These calculated values have been blurred a little, so none is exact.

With exchange and correlation described by approximate PBE0, the transition level above valence band (+1/0) for a tungsten–vacancy defect pair (WHf–VO) in HZO (#7, chemically ordered alloy) is about 3.8 eV.
With exchange and correlation described by approximate hybrid DFT (HSE06), the transition level above valence band (+2/+1) for an arsenic–oxygen defect pair (AsSi–OC) in 4H-silicon carbide is about 0.57 eV.
As for an oxygen–phosphorus defect pair (OC–PC) in cubic diamond (carbon), the transition level above valence band (+2/+1) with approximate DFT (r2SCAN) comes out at -0.4 eV.
For reference, the approximate hybrid DFT (HSE06) transition level above valence band (-1/-2) for Be on Ga's site next to interstitial F in wurtzite GaN (P63mc) (remark: Be_Ga–F_i can rearrange into a lower defect) is 2.35 eV.
Checked the approximate PBE0 transition level above valence band (0/-1) for a vacancy of Si next to interstitial H in beta-Si3N4 (P63/m) (remark: the host may rearrange around v_Si–H_i(0); the host may rearrange around v_Si–H_i(-1)) and got about 1.70 eV.
The approximate hybrid DFT (HSE06) value of the transition level above valence band (+1/-1) for a beryllium–beryllium defect pair (BeAl–BeAl) in wurtzite aluminum nitride (#186) (remark: the host may rearrange around Be_Al–Be_Al(+1)) is 1.28 eV.
According to approximate DFT (r2SCAN), the transition level above valence band (-2/-3) for B vacancy in cubic BAs (F-43m) equals about 1.1 eV.
We consider a lanthanum–yttrium defect pair (LaAl–YAl) in corundum (alumina), for which the approximate PBE0 transition level above valence band (+1/0) is 1.35 eV.
For a substitutional nitrogen impurity at the oxygen site (NO) in rutile tin dioxide (#136), approximate PBE0 gives the transition level above valence band (0/-1) as about 3.4 eV.
